These calculated values have been blurred a little, so none is exact.

If approximate r2SCAN+rVV10 with HSE06 band edges is used for the tetragonal LaCuOSe (101)/monoclinic Lu2SiO5 (11-1) heterojunction, the resulting valence offset (film less substrate) is 3.84 eV.
The approximate r2SCAN+rVV10 with HSE06 band edges valence offset (film less substrate) for the cubic In2O3 (110)/post-perovskite CaPtO3 (110) heterojunction is -1.23 eV.
With the approximate r2SCAN+rVV10 with HSE06 band edges functional, the valence offset (film less substrate) for P21/c Ag2SiS3(10-1) on P-3m1 HfSe2(0001) works out to about -0.43 eV.
The approximate r2SCAN+rVV10 with HSE06 band edges functional places the valence offset (film less substrate) for R-3m KLaO2(0001) on P21/c La2SiO5(10-1) at 3.93 eV.
For I4/mcm Ba3TiS5(001) on I4/mmm SnF4(001), the valence offset (film less substrate) at the approximate r2SCAN+rVV10 with HSE06 band edges level of theory is 5.14 eV.
Checked the approximate r2SCAN+rVV10 with HSE06 band edges valence offset (film less substrate) for the tetragonal SnO2 (100)/orthorhombic MgSiN2 (100) heterojunction and got about -0.75 eV.
Approximate r2SCAN+rVV10 with HSE06 band edges predicts the valence offset (film less substrate) for I-42m Cu2CdSiTe4(001) on P3121 Te(10-10) to be about -0.06 eV.
If you need the valence offset (film less substrate) for the zircon-type TaBO4 (110)/cubic GaN (110) heterojunction, approximate r2SCAN+rVV10 with HSE06 band edges gives -1.26 eV.
Here the valence offset (film less substrate) for the cubic SiGe (110)/bixbyite Dy2O3 (110) heterojunction (remark: 4f levels left out) is given by approximate r2SCAN+rVV10 with HSE06 band edges as about 3.57 eV.
The approximate r2SCAN+rVV10 with HSE06 band edges prediction for the valence offset (film less substrate) of the tetragonal CaO2 (001)/tetragonal HgCdTe2 (001) [zincblende (100)] heterojunction is about -1.0 eV.
The valence offset (film less substrate) that approximate r2SCAN+rVV10 with HSE06 band edges assigns to the rhombohedral LaAlO3 (10-14)/tetragonal CdZnTe2 (100) [zincblende (110)] heterojunction is about -2.5 eV.
Using approximate r2SCAN+rVV10 with HSE06 band edges, we find that the valence offset (film less substrate) for the orthorhombic La2TiO5 (001)/rhombohedral NdAlO3 (10-14) heterojunction (remark: 4f levels left out) is about 0.59 eV.
For the trigonal La2O2Se (0001)/hexagonal InN (0001)A heterojunction, the approximate r2SCAN+rVV10 with HSE06 band edges valence offset (film less substrate) is about 0.88 eV.
